Compound	Space group	Functional	Cohesive energy with SOC [eV/atom]
CuAg2Au3	P-4	ML-r2SCAN meta-GGA	3.5
Ir3Bi4Se2	I4mm	ML-r²SCAN+rVV10	3.8